Surrogate-model predictions

Zr$_2$Ni(211)/V(100) was studied in surrogate r2SCAN+rVV10, where its separation work equals 4.24 J m⁻².
Pmc21 InGaN2(100) [wurtzite (11-20)] on I-4 ZnIn2Se4(001) was studied in surrogate r2SCAN+rVV10, where its separation work equals 1.48 J m⁻².
Within surrogate r2SCAN+rVV10, P63/mmc La(0001) on Pa-3 PdSb2(100) is found to have a separation work of 2.41 J m⁻².
P-6m2 WC(11-20) on P4/mmm NbRu(111) was studied in surrogate r2SCAN+rVV10, where its separation work equals 4.97 J m⁻².
P-6m2 TaN(10-10) on P21/c MoO2(10-1) was studied in surrogate r2SCAN+rVV10, where its separation work equals 1.51 J m⁻².
HfRu(110)/Rb$_2$CaH$_4$(001) was studied in surrogate r2SCAN+rVV10 (remark: this method failed a lab check: work of separation), where its separation work equals 0.82 J m⁻².
Within surrogate r2SCAN+rVV10, FePd(101)/Ni(100) is found to have a separation work of 3.5 J m⁻².
Im-3m W(100) on R-3m RbTmO2(10-14) was studied in surrogate r2SCAN+rVV10 (remark: this method failed a lab check: work of separation), where its separation work equals 1.79 J m⁻².
Er(10$\bar{1}$0)/YAlO$_3$(001) was studied in surrogate r2SCAN+rVV10 (remark: this method failed a lab check: work of separation), where its separation work equals 2.43 J m⁻².
hexagonal MoTe$_2$(0001)/Te$_2$O$_5$(10$\bar{1}$) was studied in surrogate r2SCAN+rVV10, where its separation work equals 0.27 J m⁻².
Within surrogate r2SCAN+rVV10, Fm-3m CoSi2(110) on Pm-3m VIr3(111) is found to have a separation work of 4.69 J m⁻².
Within surrogate r2SCAN+rVV10, Fm-3m HfB12(111) on Fm-3m PbSe(111) (remark: this method failed a lab check: work of separation) is found to have a separation work of 0.68 J m⁻².
Within surrogate r2SCAN+rVV10, Cr(110)/ferroelectric orthorhombic ZrO$_2$(110) (remark: this method failed a lab check: work of separation) is found to have a separation work of 2.39 J m⁻².
Within surrogate r2SCAN+rVV10, SrCaSi(100)/SrS(100) is found to have a separation work of 0.68 J m⁻².
P63/mmc Ru(10-10) on I41/amd WB(001) was studied in surrogate r2SCAN+rVV10, where its separation work equals 5.25 J m⁻².
AlGaAs$_2$(001) [zincblende (100)]/KF(100) was studied in surrogate r2SCAN+rVV10, where its separation work equals 0.36 J m⁻².